- film of CuZn(110) on TiO2-terminated BaTiO3(001): ML-r2SCAN+rVV10 (remark: this method failed a lab check) reversible work per unit area to separate the interface into two free surfaces 1.1 J m-2
- Be2Ga2Se5 (P-3m1): ML-HSE06 estimated VBM–CBM gap 1.3 eV